Machine-learning estimates, not calculations

{"compound": "Ag(111)/HfO2(011) [Pbca] junction", "method": "estimated r²SCAN+rVV10", "remark": "this method failed a lab check: work of separation", "interfacial work of separation [J/m^2]": 0.94}
{"compound": "Pd(100)/AlAs(111)A junction", "method": "estimated r²SCAN+rVV10", "remark": "this method failed a lab check: work of separation", "interfacial work of separation [J/m^2]": 2.76}
{"compound": "NbSe2(0001)/Sr2In2O5(100) junction", "method": "estimated r²SCAN+rVV10", "remark": "this method failed a lab check: work of separation", "interfacial work of separation [J/m^2]": 0.79}
{"compound": "Ta(110)/BaWO4(101) interface", "method": "estimated r²SCAN+rVV10", "remark": "this method failed a lab check: a work of adhesion's change between two substrates", "interfacial work of separation [J/m^2]": 0.87}
{"compound": "Hf2Si(101)/TiN(100) junction", "method": "estimated r²SCAN+rVV10", "interfacial work of separation [J/m^2]": 2.02}
{"compound": "P2/c YTaO4(010) on R-3m TlBiTe2(0001)", "method": "estimated r²SCAN+rVV10", "interfacial work of separation [J/m^2]": 0.3}
{"compound": "PdGa(111)/HfTe5(010) junction", "method": "estimated r²SCAN+rVV10", "interfacial work of separation [J/m^2]": 1.05}
{"compound": "ZrRu(100)/TaNi2(112) junction", "method": "estimated r²SCAN+rVV10", "interfacial work of separation [J/m^2]": 5.97}